- amorphous Mg₄₁.₁Nb₅.₁O₅₃.₈: ML-r2SCAN+rVV10 (remark: a learned potential made the glass) density 3.36 g/cm³